Values estimated by a neural network for possibly hypothetical materials (not first-principles results):

Within ML-r2SCAN meta-GGA, Zn3Hg2PbSe6 [Pnc2] (temperature: 300) is found to have an isotopically pure average lattice thermal conductivity at 300 K (r2SCAN, BTE) of 0.64 W/mK.